Machine-learning estimates, not calculations

Formula, Functional, Work of separation [J m⁻²]
Pd7Se2(001) covered by Re(0001), ML-r2SCAN+rVV10, 3.42